ML estimates for materials that may not exist

Task: estimate the ML-r2SCAN result for V3Ga6PtN3O [Cmmm].
Answer: largest spin moment within a sphere 1.08 μB

Q: What does ML-r2SCAN give for BaSiMg2Sn [Imm2]?
A: The interband ε2 (2 eV) is 18.7.

Q: What does ML-r2SCAN give for CrFeRuAl [Imm2]?
A: The reflectance (650 nm) is 57.8 %.

Task: estimate the ML-r2SCAN+rVV10 result for CsIrCl6 [R-3m].
Answer: states at Fermi level 0.529 per eV per atom

Task: estimate the ML-r2SCAN result for Ba2Sr(BO3)2 [R-3m].
Answer: highest longitudinal phonon frequency at gamma 1339 cm-1

Q: What does ML-r2SCAN give for La2Pt4MgSi3 [P-4m2]?
A: The lowest plasmon is 14.9 eV.

Q: What does ML-r2SCAN give for LaRh6Si4 [P-6m2]?
A: The permittivity at 633 nm (ε1) is 4.2.

Q: What does ML-r2SCAN give for a (10-11)-oriented Ra3Lu4O9 surface [R32]?
A: The estimated gap at face is 2.78 eV.